Estimated by a model fitted to DFT

{"compound": "cubic TbHg(110) on orthorhombic LaAsTe(001)", "method": "estimated r²SCAN+rVV10", "remark": "this method failed a lab check: work of separation", "ideal work of separation [J/m2]": 1.43}
{"compound": "cubic HfN(100) on cubic perovskite RbGeI3(100)", "method": "estimated r²SCAN+rVV10", "remark": "this method failed a lab check: work of separation", "ideal work of separation [J/m2]": 1.03}
{"compound": "I4/mmm K2MgH4(001) on I4mm BaSrTi2O6(110) [perovskite (100)]", "method": "estimated r²SCAN+rVV10", "ideal work of separation [J/m2]": 1.71}
{"compound": "rhombohedral Sb2Te3(0001) on hexagonal ZnS(0001)A", "method": "estimated r²SCAN+rVV10", "ideal work of separation [J/m2]": 0.4}
{"compound": "orthorhombic NiGe(001) on monoclinic Ta2O5(110)", "method": "estimated r²SCAN+rVV10", "remark": "this method failed a lab check: work of separation", "ideal work of separation [J/m2]": 1.18}
{"compound": "Pt(111) on ZrC(001) (rock salt structure)", "method": "estimated r²SCAN+rVV10", "remark": "this method has passed no lab check, and failed one on pairs that react", "ideal work of separation [J/m2]": 3.39}
{"compound": "P6/mmm HfB2(10-11) on P63/mmc Nb2GaC(0001)", "method": "estimated r²SCAN+rVV10", "ideal work of separation [J/m2]": 4.71}
{"compound": "orthorhombic PdP2O6(010) on orthorhombic perovskite BaTiO3(100)", "method": "estimated r²SCAN+rVV10", "ideal work of separation [J/m2]": 0.92}
{"compound": "AlB2-type ThNi2(0001) on 1T-PtTe2(0001)", "method": "estimated r²SCAN+rVV10", "ideal work of separation [J/m2]": 2.38}
{"compound": "P42/mnm CoGa3(001) on Pm-3m Pd3Sn(100)", "method": "estimated r²SCAN+rVV10", "ideal work of separation [J/m2]": 3.93}
{"compound": "Pm-3m SmRh(110) on I41/amd ZrSiO4(110)", "method": "estimated r²SCAN+rVV10", "remark": "this method failed a lab check: work of separation", "ideal work of separation [J/m2]": 1.68}
{"compound": "cubic NaBr(110) on tetragonal BaTiO3(110)", "method": "estimated r²SCAN+rVV10", "ideal work of separation [J/m2]": 0.88}
{"compound": "CaF2-type NiSi2(111) on tetragonal WSi2(001)", "method": "estimated r²SCAN+rVV10", "ideal work of separation [J/m2]": 2.65}
{"compound": "cubic MgS(100) on cubic KBr(110)", "method": "estimated r²SCAN+rVV10", "ideal work of separation [J/m2]": 0.26}
{"compound": "orthorhombic YSi(001) on rhombohedral MoS2(0001)", "method": "estimated r²SCAN+rVV10", "remark": "this method failed a lab check: work of separation", "ideal work of separation [J/m2]": 0.9}
{"compound": "cubic Li2Te(111) on tetragonal K2PdCl4(111)", "method": "estimated r²SCAN+rVV10", "ideal work of separation [J/m2]": 0.3}
{"compound": "hexagonal Sc5Ge3(0001) on trigonal AgScSe2(0001)", "method": "estimated r²SCAN+rVV10", "remark": "this method failed a lab check: work of separation", "ideal work of separation [J/m2]": 2.49}
{"compound": "trigonal MgI2(01-11) on hexagonal SrP(10-10)", "method": "estimated r²SCAN+rVV10", "ideal work of separation [J/m2]": 1.03}
{"compound": "monoclinic Te2O5(001) on trigonal SrSb2O6(11-20)", "method": "estimated r²SCAN+rVV10", "ideal work of separation [J/m2]": 1.51}
{"compound": "orthorhombic Cu2SnTe3(010) on tetragonal MgF2(110)", "method": "estimated r²SCAN+rVV10", "remark": "this method failed a lab check: work of separation", "ideal work of separation [J/m2]": 0.22}
{"compound": "cubic CsPbF3(100) on rhombohedral Ga2O3(10-11)", "method": "estimated r²SCAN+rVV10", "ideal work of separation [J/m2]": 1.21}
{"compound": "Cmcm TiSi2(001) on Pnnm CrB4(100)", "method": "estimated r²SCAN+rVV10", "ideal work of separation [J/m2]": 3.91}
{"compound": "FeSi-type PdGa(100) on cubic NbN(100)", "method": "estimated r²SCAN+rVV10", "ideal work of separation [J/m2]": 1.69}
{"compound": "cubic CrN(100) on orthorhombic perovskite KNbO3(100)", "method": "estimated r²SCAN+rVV10", "ideal work of separation [J/m2]": 0.68}
{"compound": "fcc Cu(100) on orthorhombic VB(010)", "method": "estimated r²SCAN+rVV10", "ideal work of separation [J/m2]": 3.58}
{"compound": "R-3m KTbS2(10-14) on Pnma LaYO3(001)", "method": "estimated r²SCAN+rVV10", "ideal work of separation [J/m2]": 0.96}
{"compound": "La(111) on Ni2Si(100) (Co2Si structure)", "method": "estimated r²SCAN+rVV10", "remark": "this method has passed no lab check, and failed one on pairs that react", "ideal work of separation [J/m2]": 3.19}
{"compound": "tetragonal WO3(001) on tetragonal CaO2(001)", "method": "estimated r²SCAN+rVV10", "ideal work of separation [J/m2]": 0.35}
{"compound": "Pnma PtSi(101) on Pnma IrGe(101)", "method": "estimated r²SCAN+rVV10", "ideal work of separation [J/m2]": 3.39}
{"compound": "hexagonal PdTe(10-10) on hexagonal Hf(0001)", "method": "estimated r²SCAN+rVV10", "ideal work of separation [J/m2]": 3.18}
{"compound": "orthorhombic Nb2C(100) on tetragonal Ba2TiSi2O8(110)", "method": "estimated r²SCAN+rVV10", "remark": "this method failed a lab check: work of separation", "ideal work of separation [J/m2]": 2.42}
{"compound": "orthorhombic TaNi3(010) on tetragonal LaOF(100)", "method": "estimated r²SCAN+rVV10", "remark": "this method failed a lab check: work of separation", "ideal work of separation [J/m2]": 1.95}